Estimated by a model fitted to DFT

We ran estimated HSE06 on Al on Hf's site next to interstitial N in monoclinic HfO2 (space group P21/c) (remark: shallow levels aren't counted) and found that its E(0/-2) − E_VBM is 3.07 eV.